Neural-network predictions (not calculations).

At the ML-DFT (r2SCAN) level, orthorhombic Al6Mg24Rh2Tb5V8 [Cmc2_1, No. 36] shows an average interband ε₂ between 800 and 2500 nm of 46.2. At the ML-DFT (r2SCAN) level, tetragonal Ba12GeSe10Zr [P4/nmm, No. 129] shows an average interband ε₂ between 800 and 2500 nm of 4.1. At the ML-DFT (r2SCAN) level, cubic Ni-Ta-Al compound Ni2TaAl [Fm-3m, No. 225] shows an average interband ε₂ between 800 and 2500 nm of 25.2. According to ML-DFT (r2SCAN), orthorhombic calcium silver silicide Ca3Ag4Si4 [Immm, No. 71] has an average interband ε₂ between 800 and 2500 nm of 21.5. At the ML-DFT (r2SCAN) level, Zr6Pd2Ag [P-3m1] shows an average interband ε₂ between 800 and 2500 nm of 47.8. At the ML-DFT (r2SCAN) level, cubic Cr2Ir4RuSiTi4 [F-43m, No. 216] shows an average interband ε₂ between 800 and 2500 nm of 24.7. At the ML-DFT (r2SCAN) level, hexagonal aluminum tantalum sulfide Al2Ta9S6 [P-62m, No. 189] shows an average interband ε₂ between 800 and 2500 nm of 24.0. At the ML-DFT (r2SCAN) level, hexagonal BCo2Ge3Ir5Si3 [P6_3/mcm, No. 193] shows an average interband ε₂ between 800 and 2500 nm of 25.8.